Estimated by a model fitted to DFT

- P4mm BaTiO3(100) on P-43m Cu3NbS4(100): ML-estimated r²SCAN+rVV10 work per unit area to separate the interface into two free surfaces 1 J m⁻²
- cubic PtSn2(111)/cubic zirconium dodecaboride (111) interface: ML-estimated r²SCAN+rVV10 work per unit area to separate the interface into two free surfaces 1.8 J m⁻²
- P213 ZrOS(110) on Pn-3m Ag2O(110): ML-estimated r²SCAN+rVV10 work per unit area to separate the interface into two free surfaces 1.3 J m⁻²
- cubic palladium(110)/tetragonal thallium indium diselenide (100) interface: ML-estimated r²SCAN+rVV10 (remark: this method failed a lab check: work of separation) work per unit area to separate the interface into two free surfaces 1.9 J m⁻²
- hexagonal niobium disilicide (0001)/cubic indium phosphide (111)B interface: ML-estimated r²SCAN+rVV10 (remark: this method failed a lab check: work of separation) work per unit area to separate the interface into two free surfaces 2 J m⁻²
- cubic aluminum(111)/tetragonal TaNi2(112) interface: ML-estimated r²SCAN+rVV10 work per unit area to separate the interface into two free surfaces 4.5 J m⁻²
- cubic palladium(111)/orthorhombic BiCuS2(001) interface: ML-estimated r²SCAN+rVV10 (remark: this method failed a lab check: work of separation) work per unit area to separate the interface into two free surfaces 1.7 J m⁻²
- cubic gold(111)/tetragonal iron platinum (101) interface: ML-estimated r²SCAN+rVV10 work per unit area to separate the interface into two free surfaces 2.9 J m⁻²
- cubic Co2FeAl(110)/cubic aluminum phosphide (110) interface: ML-estimated r²SCAN+rVV10 (remark: this method failed a lab check: work of separation) work per unit area to separate the interface into two free surfaces 2.4 J m⁻²
- trigonal hafnium disulfide (0001)/cubic beryllium carbide (111) interface: ML-estimated r²SCAN+rVV10 work per unit area to separate the interface into two free surfaces 0.6 J m⁻²
- orthorhombic Ti9Se2(010)/tetragonal diiron boride (101) interface: ML-estimated r²SCAN+rVV10 work per unit area to separate the interface into two free surfaces 3.2 J m⁻²
- hexagonal tantalum disulfide (0001)/orthorhombic thorium diselenide (101) interface: ML-estimated r²SCAN+rVV10 (remark: this method failed a lab check: work of separation) work per unit area to separate the interface into two free surfaces 0.3 J m⁻²
- Pm-3m TiRu(110) on Cmce LaOS(201): ML-estimated r²SCAN+rVV10 (remark: this method failed a lab check: work of separation) work per unit area to separate the interface into two free surfaces 2.6 J m⁻²
- cubic MgAu(110)/tetragonal dimolybdenum nitride (100) interface: ML-estimated r²SCAN+rVV10 work per unit area to separate the interface into two free surfaces 2.3 J m⁻²
- hexagonal molybdenum phosphide (10-11)/tetragonal Ti5Te4(110) interface: ML-estimated r²SCAN+rVV10 work per unit area to separate the interface into two free surfaces 1.8 J m⁻²
- I4/mmm In(110) on Cmcm Sr2Ta2O7(010): ML-estimated r²SCAN+rVV10 (remark: this method failed a lab check: work of separation) work per unit area to separate the interface into two free surfaces 0.4 J m⁻²
- I4/mmm TiH2(112) on Cmcm CaTi2O4(021): ML-estimated r²SCAN+rVV10 work per unit area to separate the interface into two free surfaces 2.7 J m⁻²
- Fm-3m PbTe(100) on Fm-3m CeO2(111): ML-estimated r²SCAN+rVV10 work per unit area to separate the interface into two free surfaces 0.6 J m⁻²
- P4mm BaTiO3(110) on R-3m Ba3V2O8(01-12): ML-estimated r²SCAN+rVV10 work per unit area to separate the interface into two free surfaces 1.2 J m⁻²
- P63/mmc NiSb(10-11) on Fm-3m Ba2MgWO6(100): ML-estimated r²SCAN+rVV10 (remark: this method failed a lab check: work of separation) work per unit area to separate the interface into two free surfaces 1.3 J m⁻²
- rhombohedral sodium bifluoride (01-12)/rhombohedral strontium cyanamide (11-20) interface: ML-estimated r²SCAN+rVV10 work per unit area to separate the interface into two free surfaces 0.5 J m⁻²
- Pna21 CdP2(100) on Pnma CaTiO3(100): ML-estimated r²SCAN+rVV10 work per unit area to separate the interface into two free surfaces 0.8 J m⁻²
- R-3m RbHoSe2(10-11) on P21/c HfO2(10-1): ML-estimated r²SCAN+rVV10 work per unit area to separate the interface into two free surfaces 0.9 J m⁻²
- cubic thorium(110)/rhombohedral Pt2Te3(0001) interface: ML-estimated r²SCAN+rVV10 work per unit area to separate the interface into two free surfaces 1.8 J m⁻²